Using Mo<sub>3</sub>P<sub>2</sub>C<sub>15</sub>O<sub>15</sub>? Its ML-estimated band gap is 3.31 electronvolts.

Using Er<sub>2</sub>Sn<sub>1.92</sub>Hf<sub>0.08</sub>O<sub>7</sub>? Its ML-estimated incompressibility is 205 gigapascals.

Using Hf<sub>0.07</sub>Ti<sub>0.93</sub>? Its ML-estimated formation enthalpy is -0.01 eV atom⁻¹.

Using bismuth selenide chloride? Its ML-estimated direct band-gap energy is 1.71 eV.

Using CsErF<sub>4</sub> (P-6, No. 174)? Its ML-estimated formation enthalpy is -4.02 eV atom⁻¹.

Using Rb<sub>9</sub>Bi<sub>12.94</sub>B<sub>0.06</sub>S<sub>24</sub>? Its ML-estimated band gap is 1.31 electronvolts.

Using Sr<sub>3</sub>In<sub>2</sub>O<sub>6</sub>? Its ML-estimated band gap is 3.23 electronvolts.

Using Ga<sub>3</sub>Ag<sub>0.05</sub>Cu<sub>0.95</sub>S<sub>5</sub>? Its ML-estimated band gap is 2.47 electronvolts.